Output of a DFT surrogate for possibly hypothetical materials (not first-principles results):

When NiInZnAl (P4mm) is calculated with ML-r²SCAN, the Poisson ratio is 0.334.
We ran ML-r²SCAN+U on Ag2NiGe4O10 (Cc) and found that its Poisson ratio is 0.331.
When Ba3Co2TiO9 (C2) is calculated with ML-r²SCAN+U, the Poisson ratio is 0.276.
When SrNiSn4 (P6/mmm) is calculated with ML-r²SCAN, the Poisson ratio is 0.362.
We ran ML-r²SCAN+U on Ba2YMoO6 (C2/m) and found that its Poisson ratio is 0.314.
We ran ML-r²SCAN on Zn3Co3Sc2 (#6) and found that its Poisson ratio is 0.312.
We ran ML-r²SCAN on CuIr2Ti3 (#65) and found that its Poisson ratio is 0.350.
We ran ML-r²SCAN on MgTi (#63) and found that its Poisson ratio is 0.272.
When ZnPt2Ta (#139) is calculated with ML-r²SCAN, the Poisson ratio is 0.350.
We ran ML-r²SCAN on Bi4Sn5Co5Zr5 (#191) and found that its Poisson ratio is 0.271.
When Mn4Y3Ca3Si12 (#62) is calculated with ML-r²SCAN, the Poisson ratio is 0.187.
We ran ML-r²SCAN on Pb2Cu8FeGa2Nb10 (#8) and found that its Poisson ratio is 0.322.
We ran ML-r²SCAN+rVV10 on Al3InSe4 (#186) and found that its Poisson ratio is 0.251.
When Mo2ThGe2 (#139) is calculated with ML-r²SCAN, the Poisson ratio is 0.319.
We ran ML-r²SCAN on CaGeAl (R3m) and found that its Poisson ratio is 0.208.
We ran ML-r²SCAN on Ni3Ga2Ge (Pmma) and found that its Poisson ratio is 0.307.
We ran ML-r²SCAN on SnNi2CoN (#123) and found that its Poisson ratio is 0.334.
We ran ML-r²SCAN on Ag2Zn4Ga3Sn (P-4m2) and found that its Poisson ratio is 0.401.
We ran ML-r²SCAN on Pd4ZnGaP (P4/mmm) and found that its Poisson ratio is 0.380.
When Pd3Sc (#194) is calculated with ML-r²SCAN, the Poisson ratio is 0.341.
We ran ML-r²SCAN on TiSc9Mg6Ge2 (#123) and found that its Poisson ratio is 0.255.
When MnSiNi2Pd (Fddd) is calculated with ML-r²SCAN, the Poisson ratio is 0.339.
When Mg3TeO6 (#146) is calculated with ML-r²SCAN, the Poisson ratio is 0.254.
When Y2CoGa3Ge4 (Pm) is calculated with ML-r²SCAN, the Poisson ratio is 0.290.